In place of calculations or measurements, all entries below give a machine-learned model's estimate of what the named method would yield. Some random noise has been added.

The ML-estimated HSE06 number for the defect binding energy (pair and separate parts all uncharged, positive means bound) of the C adatom with the N adatom as its nearest neighbour in monolayer MoSe2 is about 2.2 eV.
With ML-estimated HSE06, the pair binding energy (energy of the isolated neutral defects minus that of the neutral pair) for one W atom in an interstitial position immediately neighbouring Cu at an interstitial site in zinc-blende ZnSe is about 0.7 eV.
The short answer is that the ML-estimated HSE06 defect binding energy (pair and separate parts all uncharged, positive means bound) for an extra S atom between lattice sites as a nearest neighbour of Br on the O sublattice in Hf0.5Zr0.5O2 in hafnia's polar orthorhombic form, with Hf and Zr in alternate (001) planes is 2.91 eV.
Checked the ML-estimated HSE06 binding energy (separated minus paired, all defects neutral) for one Br atom in place of a host F atom directly beside Ti at a site normally held by Ca in fluorite CaF2 and got 0.59 eV.
For reference, the ML-estimated HSE06 pair binding energy (neutral charge states, negative if unbound) for a vacancy on the O sublattice in the first coordination shell of one Hf atom in an interstitial position in hexagonal La2O3 is 1.2 eV.
For a system consisting of the nearest-neighbour configuration of the As-on-Si substitution and an interstitial Ti atom in ZrSiO4 (I41/amd), the ML-estimated HSE06 pair binding energy (neutral charge states, negative if unbound) is 1.2 eV.
For a complex of interstitial O and a vacant Sn site at nearest-neighbour separation in litharge-type SnO, the binding energy (separated minus paired, all defects neutral) at the ML-estimated HSE06 level of theory is about 0.2 eV.
For the neutral complex binding energy of one Pt atom adsorbed on the sheet in the first coordination shell of an extra Ru atom on the monolayer in monolayer MoS2, ML-estimated HSE06 yields about 2.3 eV.
Applied to the 1NN complex of an extra Ni atom between lattice sites with C substituting for Se in ZnSe (remark: all defects neutral), ML-estimated HSE06 gives the defect-defect binding energy as about 2.7 eV.
ML-estimated HSE06 | HfO2 (P21/c) containing an empty Hf lattice site and Sn at a site normally held by Hf as nearest neighbours (remark: all defects neutral) | pair binding energy | -0.58 eV
